Estimates, from a fitted model

# ML-estimated bulk modulus B [GPa]; ML-estimated formation enthalpy [eV/atom]; ML-estimated atomic volume Ω [Å³]
I4 Os1, 14.8 -0.05 35.8
Bi1 Ca3 Cl12 Cs3, 19.4 -2.22 32.1
F6 H8 Os1 Sb2, 18.1 -1.12 11.88
Zr0.8Ti0.2, 89 -0.05 22.1
Be3Fe1.92Cr0.08Si6O18, 142 -2.88 11.39
Br13 Li3 Nb2, 12.4 -1.23 28.1
cubic Ni2Mo3C0.82N0.18 [#213], 324 -0.14 12.11
nickel hexafluorosilicate (NiSiF6), 39.9 -2.97 11.08
Cl1 In1 O1, 37.2 -1.70 19.05
Ga2TeS, 39.5 -0.72 24.8
Si5 Zr1, 115 -0.32 17.08
Zr2AlN, 157 -1.22 16.01
Ag2 Fe3 S5, 52 -0.42 20.5
Cu0.183Ca0.427Fe2.26O4, 178 -1.89 10.66
O4 Te1 Zr1, 69 -2.45 14.11
Br1 Cs1 Li1 O3, 20.8 -1.21 19.27